Estimates for ideal, clean interfaces

Task: estimate the estimated r2SCAN+rVV10 result for Co$_2$MnGe(110) on a NiGe(101) substrate.
Answer: interface separation energy 3.25 J m-2

Q: What does estimated r2SCAN+rVV10 give for SrAg$_5$(10$\bar{1}$0) on a CuAu(001) substrate?
A: The interface separation energy is 2.5 J m-2.

Task: estimate the estimated r2SCAN+rVV10 result for monoclinic PrCuS2(001) covered by fcc Au(110) (remark: this method failed a lab check: work of separation).
Answer: interface separation energy 1.13 J m-2

Task: estimate the estimated r2SCAN+rVV10 result for MgPd(100) on a Pt(111) substrate.
Answer: interface separation energy 3.72 J m-2

Q: What does estimated r2SCAN+rVV10 give for ZnAl$_2$Se$_4$(100) on an AlInP$_2$(001) [zincblende (100)] substrate?
A: The interface separation energy is 0.41 J m-2.

Task: estimate the estimated r2SCAN+rVV10 result for PaOBr$_3$(10$\bar{1}$) on a NaInS$_2$(10$\bar{1}$4) substrate.
Answer: interface separation energy 0.22 J m-2

Q: What does estimated r2SCAN+rVV10 give for NaCl(110) on a ZrGeTe$_4$(010) substrate?
A: The interface separation energy is 0.23 J m-2.

Q: What does estimated r2SCAN+rVV10 give for Pnnm CuSe2(101) on F-43m InAs(110) (remark: this method failed a lab check: work of separation)?
A: The interface separation energy is 0.67 J m-2.

Q: What does estimated r2SCAN+rVV10 give for AgMg(110) on AlF3(11−20) (rhombohedral trifluoride structure) (remark: this method failed a lab check: a work of adhesion's change between two substrates)?
A: The work of interfacial separation per unit area is 0.46 J m-2.

Task: estimate the estimated r2SCAN+rVV10 result for ZrRu(110) on a Ba$_3$P$_4$(010) substrate (remark: this method failed a lab check: work of separation).
Answer: interface separation energy 2.09 J m-2

Task: estimate the estimated r2SCAN+rVV10 result for Pd$_3$S(110) on a NbC(100) substrate.
Answer: interface separation energy 2.24 J m-2

Q: What does estimated r2SCAN+rVV10 give for P63/mmc Mg(10-10) on Fd-3m LaRh2(110)?
A: The interface separation energy is 2.5 J m-2.

Q: What does estimated r2SCAN+rVV10 give for Fddd TiGe2(111) on C2/m In2Ge2O7(010) (remark: this method failed a lab check: work of separation)?
A: The interface separation energy is 1.36 J m-2.

Q: What does estimated r2SCAN+rVV10 give for TiB$_2$(0001) on a Ti$_2$GaN(10$\bar{1}$1) substrate?
A: The interface separation energy is 4.64 J m-2.

Q: What does estimated r2SCAN+rVV10 give for the Ba(110)/BiOCl(001) interface (remark: this method failed a lab check: a work of adhesion's change between two substrates)?
A: The work of interfacial separation per unit area is 0.94 J m-2.

Q: What does estimated r2SCAN+rVV10 give for Cr$_2$AlC(0001) on an Al$_5$C$_3$N(0001) substrate (remark: this method failed a lab check: work of separation)?
A: The interface separation energy is 2.32 J m-2.

Q: What does estimated r2SCAN+rVV10 give for Pm-3m CoAl(110) on Pm-3n Nb3Sn(110)?
A: The interface separation energy is 3.89 J m-2.

Task: estimate the estimated r2SCAN+rVV10 result for SrS(100) on a KLaS$_2$(0001) substrate.
Answer: interface separation energy 0.23 J m-2

Q: What does estimated r2SCAN+rVV10 give for V$_2$B$_3$(111) on a hexagonal Co(10$\bar{1}$0) substrate?
A: The interface separation energy is 3.9 J m-2.

Q: What does estimated r2SCAN+rVV10 give for P6/mmm SrAg5(11-21) on P-3m1 TiSe2(0001)?
A: The interface separation energy is 1.13 J m-2.

Task: estimate the estimated r2SCAN+rVV10 result for Ir$_3$Si$_4$(100) on a TlCl(110) substrate (remark: this method failed a lab check: work of separation).
Answer: interface separation energy 0.83 J m-2

Task: estimate the estimated r2SCAN+rVV10 result for PdGa(110) on a SrTl(100) substrate.
Answer: interface separation energy 2.23 J m-2

Task: estimate the estimated r2SCAN+rVV10 result for Ho(0001) on a KLuS$_2$(10$\bar{1}$4) substrate (remark: this method failed a lab check: work of separation).
Answer: interface separation energy 1.01 J m-2

Q: What does estimated r2SCAN+rVV10 give for Pm-3m Ni3Si(111) on Immm K2PtS2(001) (remark: this method failed a lab check: work of separation)?
A: The interface separation energy is 0.57 J m-2.

Q: What does estimated r2SCAN+rVV10 give for Ag$_2$O$_3$(010) on a K$_3$AuO(110) substrate?
A: The interface separation energy is 1.47 J m-2.

Q: What does estimated r2SCAN+rVV10 give for VB$_2$(10$\bar{1}$1) on a HfTe$_5$(010) substrate?
A: The interface separation energy is 0.65 J m-2.

Q: What does estimated r2SCAN+rVV10 give for TaB$_2$(10$\bar{1}$1) on a LuIr$_2$(111) substrate?
A: The interface separation energy is 3.82 J m-2.

Q: What does estimated r2SCAN+rVV10 give for Nb$_2$AlC(0001) on a SrGa$_4$(101) substrate?
A: The interface separation energy is 3.43 J m-2.

Task: estimate the estimated r2SCAN+rVV10 result for the Hf(0001)/LaGaO$_3$(100) interface (remark: this method failed a lab check: a work of adhesion's change between two substrates).
Answer: work of interfacial separation per unit area 3.44 J m-2

Q: What does estimated r2SCAN+rVV10 give for K$_2$PtS$_2$(001) on an InNbO$_4$(010) substrate?
A: The interface separation energy is 0.46 J m-2.

Q: What does estimated r2SCAN+rVV10 give for YPO$_4$(100) on a SnS(100) substrate?
A: The interface separation energy is 0.38 J m-2.

Task: estimate the estimated r2SCAN+rVV10 result for Ag$_2$F(01$\bar{1}$1) on a BaF$_2$(110) substrate (remark: this method failed a lab check: work of separation).
Answer: interface separation energy 0.64 J m-2